Calculated results with some random noise added

compound; symmetry; case; theory; remark; result
YF3; Pnma; Ge migration by the interstitial mechanism, orthorhombic, charge +4; approximate r2SCAN; -; migration energy along [0 1 0] 1.93 eV
hexagonal Si3N4; No. 176; diffusion of interstitial chromium, β-phase, 2+ charge state, unpaired electrons: 4; approximate r2SCAN; -; migration energy along [0 0 1] 0.38 eV
InP; F-43m; Ga migration by the interstitial mechanism, zinc-blende, charge +3; approximate r2SCAN; -; energy barrier for three-dimensional migration 0.83 eV
HfO2; P21/c; Ni migration by the interstitial mechanism, monoclinic, charge 0; approximate HSE06; -; E_m in the (1 0 0) plane 1.63 eV
BN; F-43m; Co migration by the interstitial mechanism, zinc-blende, charge +1, unpaired electrons: 2; approximate HSE06; -; energy barrier for three-dimensional migration 1.72 eV
hexagonal SiC; No. 186; diffusion of interstitial gallium, 4H, 3+ charge state; approximate r2SCAN; -; E_m in the (0 0 1) plane 1.82 eV
hexagonal ZnO; No. 186; vacancy-mediated nitrogen diffusion on the oxygen sublattice, wurtzite, 1+ charge state; approximate r2SCAN; -; E_m in the (0 0 1) plane 1.56 eV
monoclinic Ga2O3; No. 12; vacancy-mediated zirconium diffusion on the gallium sublattice, β-phase, 2- charge state; approximate r2SCAN; r2SCAN's barrier changed by -0.36 eV from the smaller supercell to the larger, so it may not be converged in the cell's size; migration energy along [0 1 0] 2.32 eV